Surrogate-model predictions for possibly hypothetical materials (not calculations).

Task: estimate the ML-r2SCAN result for NiRuSn$_4$ in I4/mcm, tetragonal.
Answer: ρλ product along the best axis 16 ×10⁻¹⁶ Ω m²

Q: What does ML-r2SCAN give for Ba8Ag2Mg in P1?
A: The ρλ product along the best axis is 55 ×10⁻¹⁶ Ω m².

Q: What does ML-r2SCAN give for SrCaZn$_2$Ni in P4/mmm, tetragonal?
A: The ρλ product along the best axis is 15 ×10⁻¹⁶ Ω m².

Q: What does ML-r2SCAN give for Al$_8$In$_2$Sn in C2/m, monoclinic?
A: The ρλ product along the best axis is 8 ×10⁻¹⁶ Ω m².

Q: What does ML-r2SCAN give for Sc$_3$RhMg$_2$Ta$_3$ in P-62m, hexagonal?
A: The ρλ product along the best axis is 12 ×10⁻¹⁶ Ω m².

Task: estimate the ML-r2SCAN result for Al$_3$V$_2$SiNiN$_6$ in R-3m, rhombohedral.
Answer: ρλ product along the best axis 24 ×10⁻¹⁶ Ω m²

Task: estimate the ML-r²SCAN+rVV10 result for Ba$_5$Cd$_2$Ag$_5$F in Cmcm, orthorhombic.
Answer: ρλ product along the best axis 27 ×10⁻¹⁶ Ω m²

Q: What does ML-r2SCAN give for SrCaNi2In4 in Amm2?
A: The ρλ product along the best axis is 15 ×10⁻¹⁶ Ω m².

Q: What does ML-r2SCAN give for IrCr$_2$ in P6$_3$/mmc, hexagonal?
A: The ρλ product along the best axis is 12 ×10⁻¹⁶ Ω m².

Task: estimate the ML-r2SCAN result for Gd15Ta12Zn3Bi9As in P21.
Answer: ρλ product along the best axis 28 ×10⁻¹⁶ Ω m²

Task: estimate the ML-r2SCAN result for LaRh$_2$IrAl$_4$ in R-3m, rhombohedral.
Answer: ρλ product along the best axis 15 ×10⁻¹⁶ Ω m²

Q: What does ML-r2SCAN give for Y2Ni3CuAl4 in P-4m2?
A: The ρλ product along the best axis is 8 ×10⁻¹⁶ Ω m².

Task: estimate the ML-r2SCAN result for La$_2$NiSn in Pbam, orthorhombic.
Answer: ρλ product along the best axis 34 ×10⁻¹⁶ Ω m²

Q: What does ML-r2SCAN give for Sc$_3$TiTa$_4$C$_8$ in C2/m, monoclinic?
A: The ρλ product along the best axis is 17 ×10⁻¹⁶ Ω m².

Q: What does ML-r2SCAN give for In$_6$CoRu$_5$ in Immm, orthorhombic?
A: The ρλ product along the best axis is 15 ×10⁻¹⁶ Ω m².

Q: What does ML-r2SCAN give for La$_6$CoIn$_2$ in P-62m, hexagonal?
A: The ρλ product along the best axis is 18 ×10⁻¹⁶ Ω m².

Task: estimate the ML-r2SCAN result for LuNiRu in Imma.
Answer: ρλ product along the best axis 10 ×10⁻¹⁶ Ω m²

Q: What does ML-r2SCAN give for TiWSi in Fddd, orthorhombic?
A: The ρλ product along the best axis is 17 ×10⁻¹⁶ Ω m².

Task: estimate the ML-r2SCAN result for LuNi$_2$Al$_3$ in P6/mmm, hexagonal.
Answer: ρλ product along the best axis 12 ×10⁻¹⁶ Ω m²

Task: estimate the ML-r2SCAN result for HfZrMn in P4/mmm.
Answer: ρλ product along the best axis 11 ×10⁻¹⁶ Ω m²

Q: What does ML-r2SCAN give for Sr$_2$Pt$_4$AlFe$_3$ in P-4m2, tetragonal?
A: The ρλ product along the best axis is 17 ×10⁻¹⁶ Ω m².

Task: estimate the ML-r2SCAN result for Y$_4$CuIn$_5$ in P4/mmm, tetragonal.
Answer: ρλ product along the best axis 17 ×10⁻¹⁶ Ω m²

Q: What does ML-r2SCAN give for Y2Rh5SiB2 in P4/mbm?
A: The ρλ product along the best axis is 12 ×10⁻¹⁶ Ω m².

Q: What does ML-r2SCAN give for FeZrCo in P4/mmm, tetragonal?
A: The ρλ product along the best axis is 11 ×10⁻¹⁶ Ω m².

Q: What does ML-r2SCAN give for Mg$_5$In$_4$Au in P4/mmm, tetragonal?
A: The ρλ product along the best axis is 9 ×10⁻¹⁶ Ω m².

Q: What does ML-r2SCAN give for YRhCuAl5 in Imm2?
A: The ρλ product along the best axis is 13 ×10⁻¹⁶ Ω m².

Q: What does ML-r2SCAN give for Zr$_5$Mn$_4$ in C2/m, monoclinic?
A: The ρλ product along the best axis is 17 ×10⁻¹⁶ Ω m².

Task: estimate the ML-r²SCAN+rVV10 result for Y6SnSe5 in C2/m.
Answer: ρλ product along the best axis 17 ×10⁻¹⁶ Ω m²

Task: estimate the ML-r2SCAN result for Rh2PtPdB in P4/mmm.
Answer: ρλ product along the best axis 6.7 ×10⁻¹⁶ Ω m²

Task: estimate the ML-r2SCAN result for Sc$_3$Ni$_8$Sn in R3m, rhombohedral.
Answer: ρλ product along the best axis 15 ×10⁻¹⁶ Ω m²

Q: What does ML-r2SCAN give for SrPd$_3$ in P4/mmm, tetragonal?
A: The ρλ product along the best axis is 14 ×10⁻¹⁶ Ω m².

Task: estimate the ML-r2SCAN result for GdMg$_5$ in P6/mmm, hexagonal.
Answer: ρλ product along the best axis 17 ×10⁻¹⁶ Ω m²